We used a machine-learned model to estimate what the named method would give for every value below; these are not calculations or measurements. Some random noise has been added.

Entry for a single F interstitial trapped by a complex of one vacancy and three Si on adjoining lattice sites in Ge: surrogate DFT-HSE06 attachment energy (one extra neutral interstitial joining a neutral cluster, positive if bound) = about 2.1 eV.
The surrogate DFT-HSE06 prediction for the complex binding energy (neutral pair from neutral constituents, positive = bound) of the (Nb_Ge + Pd_Ge) complex in α-Ge is about 1.7 eV.
Surrogate DFT-HSE06 E$_{bind}$ (energy released on pairing) for neutral pair from neutral constituents for Hf on B's site next to Si on N's site in h-BN (P63/mmc): 4.4 eV.
Modelling a nearest-neighbor P(C)–Hf(Si) pair in 4H-SiC with surrogate DFT-HSE06, one finds that the binding energy (positive if they attract) (between neutral defects) is 0.5 eV.
Using surrogate DFT-r2SCAN, we find that the film-substrate work of separation (including relaxation, with the impurity remaining on the surface where it is more stable) for Zn(0001) on YF₃(010) with F at a coverage of 0.40 ML between them (remark: not checked against measurements) is 0.6 J/m^2.
With surrogate DFT-r2SCAN, the work of separation after relaxation for the TiN(001)/B-terminated Ta₂B(001) junction incorporating C at an areal density of 10.5 nm^-2 (remark: not checked against measurements) is 0.5 J/m^2.
As for a pair made of an interstitial Nb atom and Sb at the O position in α-quartz GeO2, the binding energy Eb (> 0 is attractive) for neutral pair from neutral constituents with surrogate DFT-HSE06 comes out at about 2.0 eV.
For a system consisting of the Co_i–V_Te pair in cubic ZnTe, the surrogate DFT-HSE06 association energy (positive = bound) for neutral defects is 1.9 eV.
Turning to the (Scᵢ + Mg_Ge) complex in quartz-type GeO₂, the surrogate DFT-HSE06 association energy (positive = bound) for neutral defects amounts to about 8.1 eV.
Based on surrogate DFT-HSE06, the pairing energy for neutral defects (isolated defects minus complex) for Si on O's site next to interstitial vanadium in monoclinic HfO2 (P21/c) is estimated at about 2.91 eV.
This section concerns the Al_i defect in the interfacial region of ZrGe/Ge(111) (remark: an idealized interface), whose interfacial dopant segregation energy in surrogate DFT-r2SCAN is -1.9 eV.
Note on the V_O–Se_O pair in anatase titanium(IV) oxide (I41/amd, No. 141): binding energy Eb (energy cost of separating the pair) for neutral defects with surrogate DFT-HSE06 is about 0.16 eV.
For an interstitial Pt atom at the interface of Mo₃Si on SiGe(110) (remark: an idealized interface), the energy of segregation (dopant at the optimal interface site minus dopant in the semiconductor) expected from surrogate DFT-r2SCAN is -2.45 eV.
The surrogate DFT-r2SCAN functional places the impurity-modified work of separation for the Pt₃Sn(111)/PbO(001) interface after the addition of N impurities at 3.2e14 cm⁻² (remark: not checked against measurements) at about 0.2 J/m^2.
Result for Pd on Ge's site next to Re on Ge's site in zinc-blende SiGe (F-43m, an ordered alloy), surrogate DFT-HSE06 level, Eb (positive if bound) for neutral pair from neutral constituents: 0.3 eV.
Evaluating the segregation energy (final minus initial energy as the dopant leaves the semiconductor interior for the best interface site) for an interstitial Ni atom located at the Ge(110)/FeGe (FeSi type) boundary (remark: an idealized interface) with surrogate DFT-r2SCAN gives -1.60 eV.
